Machine-learning estimates, not calculations

| Formula | Method | Remark | Work of separation [J/m²] |
|---|---|---|---|
| iron(110)/magnesium aluminate (001) | ML-predicted r2SCAN+rVV10 | this method failed a lab check: a work of adhesion's change between two substrates | 1.08 |
| MgO2H2(0001) with an actinium(111) overlayer | ML-predicted r2SCAN+rVV10 | this method failed a lab check: work of separation | 0.4 |